Estimated by a model fitted to DFT

Crystal	Functional	Remark	Result
cubic HfRu(111) on a hexagonal Ti(0001) substrate	surrogate r2SCAN+rVV10	-	interface separation energy 5.16 J/m^2
cubic Nb₃Pt(111) on a rhombohedral Sb₂Te₂Se(0001) substrate	surrogate r2SCAN+rVV10	this method failed a lab check: work of separation	interface separation energy 2.77 J/m^2
P6/mmm LaGa2(10-12) on Pnma LaAsTe(101)	surrogate r2SCAN+rVV10	this method failed a lab check: work of separation	interface separation energy 1 J/m^2
hexagonal NdGa₂(10-11) on an orthorhombic SrCO₃(001) substrate	surrogate r2SCAN+rVV10	this method failed a lab check: work of separation	interface separation energy 0.85 J/m^2
C2/m Hf2Te(001) on P6/mmm HfB2(10-11)	surrogate r2SCAN+rVV10	-	interface separation energy 1.89 J/m^2
α-Al(100) on a Pu2C3-type Y₂C₃(100) substrate	surrogate r2SCAN+rVV10	-	interface separation energy 1.76 J/m^2
rhombohedral InF₃(10-14) on a 4H SiC(11-20) substrate	surrogate r2SCAN+rVV10	-	interface separation energy 3.08 J/m^2
Pnma Cr3C2(001) on Pnma PdSi(011)	surrogate r2SCAN+rVV10	-	interface separation energy 3.4 J/m^2
Cmc21 Si2N2O(100) on Pnma YAlO3(001)	surrogate r2SCAN+rVV10	-	interface separation energy 3.65 J/m^2
face-centered cubic Ag(100) on a cubic LiZn(100) substrate	surrogate r2SCAN+rVV10	-	interface separation energy 1.79 J/m^2
Rh(111)/TiAl-terminated Ti₃AlN(001) (antiperovskite type)	surrogate r2SCAN+rVV10	this method has passed no lab check, and failed one on pairs that react	work of interfacial separation per unit area 4.84 J/m^2
cubic GeTe(111) on a hexagonal CaAgAs(10-10) substrate	surrogate r2SCAN+rVV10	-	interface separation energy 1.23 J/m^2
bcc Li(100) on a monoclinic MgWO₄(110) substrate	surrogate r2SCAN+rVV10	this method failed a lab check: work of separation	interface separation energy 1.66 J/m^2
R-3m PdCoO2(0001) on Pm-3n W(111)	surrogate r2SCAN+rVV10	-	interface separation energy 6.04 J/m^2
1T-PtTe₂(0001) on a fcc Pd(110) substrate	surrogate r2SCAN+rVV10	-	interface separation energy 2.11 J/m^2
Ir(001)/Mo-terminated Mo₃Si(001) (A15 type)	surrogate r2SCAN+rVV10	this method has passed no lab check, and failed one on pairs that react	work of interfacial separation per unit area 5.46 J/m^2
C2/m TiO(001) on Pm-3m ScPt(111)	surrogate r2SCAN+rVV10	-	interface separation energy 2.18 J/m^2
hexagonal Re(0001) on a TaN(10-10) (P-6m2) substrate	surrogate r2SCAN+rVV10	-	interface separation energy 3.27 J/m^2
Fm-3m PbS(100) on P-4m2 AlGaAs2(100) [zincblende (110)]	surrogate r2SCAN+rVV10	-	interface separation energy 0.54 J/m^2
monoclinic Y₂Si₂O₇(110) on a cubic CaF₂(111) substrate	surrogate r2SCAN+rVV10	-	interface separation energy 1.25 J/m^2
rhombohedral CuInO₂(01-12) on a tetragonal CuGaTe₂(110) substrate	surrogate r2SCAN+rVV10	-	interface separation energy 0.9 J/m^2
Bi(0001)/TiSi₂(001) (C54 structure)	surrogate r2SCAN+rVV10	this method has passed no lab check, and failed one on pairs that react	work of interfacial separation per unit area 1.01 J/m^2
cubic Fe(100) on a hexagonal Be(10-11) substrate	surrogate r2SCAN+rVV10	-	interface separation energy 4.14 J/m^2
marcasite-type CuSe₂(101) on an orthorhombic BaAg₂(011) substrate	surrogate r2SCAN+rVV10	-	interface separation energy 1.53 J/m^2